Estimates from a network trained on simulations for known or invented materials (not first-principles results)

At the ML-G0W0 with spin-orbit coupling level, Na2HfTe3 (C2/m) shows a predicted VBM–CBM gap of 1.74 eV.
According to ML-r2SCAN, HfCoPdZn (F-43m) has a predicted VBM–CBM gap of 0.00 eV.
At the ML-HSE06 level, W3O6(P2O7) (P2_1/m) shows a predicted VBM–CBM gap of 0.13 eV.
According to ML-r2SCAN+rVV10, amorphous Nb0.91Ta0.09O2.5 (remark: a learned potential made the glass) has an elastic modulus of 66 GPa.